In place of calculations or measurements, all entries below give a machine-learned model's estimate of what the named method would yield. Some random noise has been added.

Property: defect-defect binding energy; system: a complex of W on the Ge sublattice and In on the Ge sublattice at nearest-neighbour separation in SiGe (F-43m) (remark: all defects neutral); ML-HSE06 value: about 0.3 eV.
Question: For the nearest-neighbour pair of the Sc_Ge substitutional defect and Mg at a site normally held by Si in SiGe, ordered as zinc blende (the real alloy is random), what is the pair stabilization energy (energy saved by combining two neutral defects into a neutral complex) in ML-HSE06? Answer: 1.54 eV.
In the case of the dopant-decorated vacancy MgV in Ge with the Cu interstitial attached, the interstitial detachment energy (cost of moving the added interstitial far from the cluster, all species neutral) from ML-HSE06 is 2.60 eV.
Applied to interstitial Ti bound to a monovacancy with two Zn substituted in its first shell in Si (Fd-3m), ML-HSE06 gives the neutral-interstitial binding energy as 2.6 eV.
For the nearest-neighbour pair of the Ga_Ge substitutional defect and the H-on-Si substitution in SiGe, the ML-HSE06 pair binding energy (energy of the isolated neutral defects minus that of the neutral pair) is 0.8 eV.
Evaluating the incremental interstitial binding energy for an interstitial F atom attached to a cluster of one S substituted next to a vacancy in Si (Fd-3m) (remark: all defects neutral) with ML-HSE06 gives 2.85 eV.
As for Cu on the Si sublattice and the Li-on-Ge substitution on neighbouring sites in SiGe, the pair stabilization energy (energy saved by combining two neutral defects into a neutral complex) with ML-HSE06 comes out at about 1.50 eV.
Going by ML-HSE06, the complex binding energy (sum of the two neutral formation energies minus that of the neutral pair) for SiGe, ordered as zinc blende (the real alloy is random) containing substitutional Sb on the Ge site and Cr substituting for Ge as nearest neighbours should be about 1.55 eV.
